# Estimates from a network trained on simulations for materials that may not exist (not calculations)

[ML-r2SCAN with HSE06 band edges] tetragonal Sr2CuGaO3S (space group P4/nmm, No. 129), F_O center (remark: further charges may be stable): (+1/0) CTL above the VBM = 2.05 eV
[ML-hybrid DFT (HSE06)] monoclinic GdY7O12 (space group C2/c, No. 15), (011)-oriented surface, from the bulk band edges: VBM depth below vacuum = 6.74 eV